About these data: all values are estimated by a machine-learned model of the named method and are neither calculated nor measured. Some random noise has been added.

The predicted interstitial-to-cluster binding energy for one zinc atom in an interstitial position attached to the InV complex in α-germanium (remark: all defects neutral), using estimated HSE, is 3.6 eV.
Question: For the complex formed when an interstitial cobalt atom joins a single Se4V defect in diamond cubic Si (Fd-3m) (remark: all defects neutral), what is the interstitial trapping energy in estimated HSE? Answer: 0.3 eV.
With estimated HSE, the interstitial-to-cluster binding energy for the defect in diamond-cubic germanium (Fd-3m, #227) made by adding an interstitial titanium atom to a vacant site bordered by one Zn in substitutional positions (remark: all defects neutral) is 3.0 eV.
Checked the estimated HSE E<sub>b</sub> (neutral pair from neutral constituents, positive if bound) for Au<sub>i</sub>–Ba<sub>Si</sub> in elemental silicon-I and got 2.4 eV.
[estimated HSE] The attachment energy (one extra neutral interstitial joining a neutral cluster, positive if bound) for the complex formed when the nitrogen interstitial joins a complex of one vacancy and four P on adjoining lattice sites in diamond-cubic Ge (Fd-3m) is 1.8 eV.
For a system consisting of a barium–boron defect pair (Ba_Si–B_i) in zinc-blende SiGe (an ordered alloy), the estimated HSE E_bind (neutral pair from neutral constituents, positive = bound) is 2.3 eV.
For In on Ge's site next to interstitial H in diamond-cubic Ge (Fd-3m), the estimated HSE binding energy (positive if they attract) (between neutral defects) is 1.6 eV.
Going by estimated HSE, the total binding energy for the vacancy-dopant cluster Al3NV in Ge (remark: all defects neutral) should be about 2.58 eV.
The estimated HSE number for the incremental binding energy (separate cluster and interstitial minus the combined complex, all neutral) of interstitial nickel attached to a single N3V defect in diamond cubic silicon (Fd-3m) is 1.5 eV.
If you need the binding energy (positive if they attract) (between neutral defects) for As on Si's site next to interstitial Fe in diamond cubic Si (Fd-3m), estimated HSE gives 0.2 eV.
In the case of a cluster of four B substituted next to a vacancy in diamond cubic Si (Fd-3m) after capturing the tantalum interstitial, the trapping energy (energy released when the neutral cluster binds one more neutral interstitial) from estimated HSE is 4.24 eV.
With the estimated HSE functional, the binding energy for neutral pair from neutral constituents (positive means attraction) for beryllium on the silicon site paired with ruthenium on the germanium site in zinc-blende Si₀.₅Ge₀.₅ (an ordered alloy) works out to about 0.6 eV.
When the complex formed when a single chlorine interstitial joins the MgV complex in silicon (Si) is treated with estimated HSE, the trapping energy (energy released when the neutral cluster binds one more neutral interstitial) is 3.5 eV.
Within the estimated HSE approximation, the total neutral-cluster binding energy for the dopant-decorated vacancy Mg2InV in diamond cubic silicon takes the value 5.83 eV.
The binding energy (positive if they attract) (between neutral defects) obtained with estimated HSE for the Ga_Si-Cuᵢ associate in zinc-blende SiGe (an ordered alloy) is about 1.7 eV.
With exchange and correlation described by estimated HSE, the Eb for neutral defects (positive if bound) for the Mo_Ge-Co_i complex in germanium is 1.4 eV.
For a defect pair of a substitutional scandium atom and a substitutional niobium atom in diamond cubic Si (Fd-3m), the estimated HSE E_bind for neutral pair from neutral constituents (positive if bound) is 3.55 eV.
